Estimates for ideal, clean interfaces

P63/mmc PtSn(10-11) on P63/mmc Re(10-10) by estimated r2SCAN+rVV10 -> W_sep 3.4 J/m^2
P6/mmm YSi2(10-11) on P42/n Nb3Si(100) by estimated r2SCAN+rVV10 -> W_sep 3.16 J/m^2
Im-3m Na(110) on Fd-3m MgCu2(111) by estimated r2SCAN+rVV10 -> W_sep 1.32 J/m^2
Mo2C (101) (Pbcn) deposited on Y3Ge5 (010) (Fdd2) by estimated r2SCAN+rVV10 -> W_sep 3.2 J/m^2
Os (0001) (P63/mmc) deposited on YPd3 (111) (Pm-3m) by estimated r2SCAN+rVV10 -> W_sep 3.94 J/m^2
Gd3NbO7 (010) (Cmcm) deposited on Cu2ZnGeS4 (001) (I-42m) by estimated r2SCAN+rVV10 -> W_sep 0.73 J/m^2
Pt3Sn(111) on BaO-ended BaZrO3(001) (cubic perovskite structure) by estimated r2SCAN+rVV10 (remark: this method failed a lab check: a work of adhesion's change between two substrates) -> W_sep 0.88 J/m^2
CdTe (111)B (F-43m) deposited on Al5C3N (0001) (P63/mmc) by estimated r2SCAN+rVV10 -> W_sep 0.53 J/m^2